Approximate values from a learned model for known or invented materials.

| crystal | symmetry | system | functional | migration barrier [eV] |
|---|---|---|---|---|
| BaTiWO6 | P-31c | Ba migration by the interstitial mechanism, charge: 2, path: the easiest | ML-HSE06 on a learned potential's paths | 0.7 |
| ZnB9N | R-3m | migration of the Zn vacancy, ion charge: 2, path: the easiest | ML-r²SCAN on a learned potential's paths | 0.8 |
| YPaTe4 | R-3m | Y migration by the vacancy mechanism, charge: 2, path: the easiest | ML-HSE06 on a learned potential's paths | 1.6 |
| LiPSn2O6 | C2/c | migration of the Li vacancy, ion charge: 1, path: the easiest | ML-r²SCAN+U on a learned potential's paths | 1.0 |
| Li3Nd3W2O12 | Ia-3d | W interstitial migration, ion charge: 2, path: the easiest | ML-HSE06 on a learned potential's paths | 1.7 |
| AgThS2F | P21/m | Ag migration by the vacancy mechanism, charge: 1, path: the easiest | ML-HSE06 on a learned potential's paths | 0.5 |
| Si6C3O2 | C2/m | O migration by the interstitial mechanism, path: the easiest | ML-r²SCAN on a learned potential's paths | 1.4 |
| BaPtH3 | I4/mmm | Pt migration by the vacancy mechanism, path: the easiest | ML-HSE06 on a learned potential's paths | 1.7 |